Estimates, from a fitted model

# ML-estimated ionisation potential [electron-volts]; ML-estimated formation enthalpy [eV/at.]; ML-estimated melting point T_m [K]; ML-estimated static dielectric constant
Cs2NaPtF6: 5.56, -2.5, 1000, 6.1
K$_{2}$SrPdCl$_{6}$ (potassium strontium palladium chloride): 6.42, -2.0, 824, 6.2
CH$_{6}$NSiCl$_{3}$: 7.74, -0.66, 342, 3.9
monoclinic SnH$_{6}$NOF$_{3}$ (No. 7): 6.99, -1.2, 443, 9
In7Se16: 5.83, -0.45, 947, 21
Zn3TeSe2: 6.24, -0.77, 1631, 9
ZnZrN$_{2}$ (zinc zirconium nitride): 4.95, -1.2, 1996, 35
Ge$_{0.9824}$Te$_{0.98}$S$_{0.02}$: 4.84, -0.22, 875, 100
La$_{2}$PtS$_{4}$ (lanthanum platinum sulfide): 5.54, -1.9, 1816, 21
La$_{3}$Se$_{10}$ (lanthanum selenide): 5.80, -1.4, 1314, 14
HfO$_{0.79}$Se$_{1.21}$: 6.38, -2.4, 1987, 21
AuAsSe$_{3}$: 5.80, -0.08, 698, 17
CsPS3: 5.79, -0.9, 734, 6.8
CH5O2WBr3: 6.63, -0.75, 484, 5.1
Ga7BO12: 8.76, -2.3, 1727, 10
KAuS2: 5.38, -0.62, 865, 10
BaZnSF: 4.88, -2.5, 1378, 13
TiSe3: 5.30, -1.0, 1248, 16
AlTe (aluminum telluride): 5.30, -0.52, 1198, 10
Rb$_{3}$P (rubidium phosphide): 2.03, -0.34, 873, 11
BaCoSI: 4.57, -1.4, 1272, 13
cubic Dy$_{2}$Pb$_{2}$O$_{7}$ (dysprosium lead oxide) (No. 227): 6.80, -2.3, 1850, 24
VTe$_{9}$O$_{5}$: 5.51, -0.70, 785, 35
La$_{0.01}$Ba$_{0.99}$SnO$_{3}$ (lanthanum barium tin oxide): 6.62, -2.6, 2105, 20
AgDyS2: 6.23, -1.5, 1472, 15
KSrTeF: 4.72, -2.5, 1291, 9
ZnSiBi$_{2}$: 4.75, 0.06, 713, 17
Sr$_{2}$SiO$_{2}$Se$_{2}$: 5.46, -2.5, 1522, 10
CsLi$_{2}$Sb (cesium lithium antimonide): 2.77, -0.64, 1017, 13
TeI$_{2}$: 5.75, -0.09, 544, 12
SrAlTeF: 4.17, -2.2, 1327, 13
SnH$_{5}$CI$_{0.7}$Cl$_{2.3}$N$_{2}$: 6.39, -0.45, 477, 6.7